Crystal; Functional; Remark; Result
β-Al0.5Ga1.5O3/β-Al0.5In0.25Ga1.25O3 on β-Al0.5In0.25Ga1.25O3(001); an ML model of a dielectric-dependent hybrid with spin–orbit coupling; this method failed a lab check; CBM of β-Al0.5In0.25Ga1.25O3 relative to β-Al0.5Ga1.5O3 -0.17 eV
Ba0.5Sr0.5TiO3/SrTi0.75Ge0.25O3 heterostructure, pseudomorphic on LaScO3(001); an ML model of a dielectric-dependent hybrid with spin–orbit coupling; this method failed a lab check; CBM of SrTi0.75Ge0.25O3 relative to Ba0.5Sr0.5TiO3 0.16 eV
LaScO3/PbSnO3 heterostructure, pseudomorphic on LaScO3(001); an ML model of a dielectric-dependent hybrid with spin–orbit coupling; this method failed a lab check; CBM of PbSnO3 relative to LaScO3 -2.56 eV
AgNbO3/Y0.5Bi0.5Al0.25Sc0.75O3 heterostructure, pseudomorphic on AgNbO3(001); an ML model of a dielectric-dependent hybrid with spin–orbit coupling; this method failed a lab check; CBM of Y0.5Bi0.5Al0.25Sc0.75O3 relative to AgNbO3 2.05 eV
β-(Al0.75Ga0.25)2O3/β-Al0.25In0.25Ga1.5O3 heterostructure, pseudomorphic on β-Ga2O3(010); an ML model of a dielectric-dependent hybrid with spin–orbit coupling; this method failed a lab check; CBM of β-Al0.25In0.25Ga1.5O3 relative to β-Al1.5Ga0.5O3 -1.47 eV
BaHf0.75Ti0.25O3/AgTaO3 on LaSc0.25In0.75O3(001); an ML model of a dielectric-dependent hybrid with spin–orbit coupling; this method failed a lab check; CBM of AgTaO3 relative to BaHf0.75Ti0.25O3 -0.60 eV
KNbO3/KTa0.5Nb0.5O3 heterostructure, pseudomorphic on KNbO3(001); an ML model of a dielectric-dependent hybrid with spin–orbit coupling; this method failed a lab check; CBM of KTa0.5Nb0.5O3 relative to KNbO3 0.29 eV
β-Ga2O3/β-Al1.25Ga0.75O3 on β-AlGaO3(−201); an ML model of a dielectric-dependent hybrid with spin–orbit coupling; this method failed a lab check; CBM of β-Al1.25Ga0.75O3 relative to β-Ga2O3 1.10 eV
β-AlIn0.25Ga0.75O3/β-Al0.5In0.25Ga1.25O3 heterostructure, pseudomorphic on β-Al2O3(001); an ML model of a dielectric-dependent hybrid with spin–orbit coupling; this method failed a lab check; CBM of β-Al0.5In0.25Ga1.25O3 relative to β-AlIn0.25Ga0.75O3 -0.36 eV
NaSbO3/KTaO3 heterostructure, pseudomorphic on PrScO3(001); an ML model of a dielectric-dependent hybrid with spin–orbit coupling; this method failed a lab check; CBM of KTaO3 relative to NaSbO3 1.33 eV
La0.5Bi0.5LuO3/CaZr0.5Ti0.5O3 on BiScO3(001); an ML model of a dielectric-dependent hybrid with spin–orbit coupling; this method failed a lab check; CBM of CaZr0.5Ti0.5O3 relative to La0.5Bi0.5LuO3 -0.42 eV
SrHfO3/SrHf0.25Ti0.75O3 heterostructure, pseudomorphic on GdScO3(001); an ML model of a dielectric-dependent hybrid with spin–orbit coupling; this method failed a lab check; CBM of SrHf0.25Ti0.75O3 relative to SrHfO3 -2.14 eV